{"formula": "Se2Au4GaAl3", "sg": "P-4m2", "xc": "ML-r2SCAN", "Young's modulus [GPa]": 55}